# Learned estimates of DFT results for possibly hypothetical materials

[ML-r2SCAN with spin–orbit coupling] AsP5O14 in Pnma: valence spin splitting = 0.00 meV
[ML-r2SCAN with spin–orbit coupling] Li3ScTe3 in R-3: valence spin splitting = 0.00 meV
[ML-r2SCAN with spin–orbit coupling] TlLi2AsSe4 in I-42m: valence spin splitting = 13.14 meV
[ML-r2SCAN with spin–orbit coupling] Ba(AsF6)F in P-1: valence spin splitting = 0.00 meV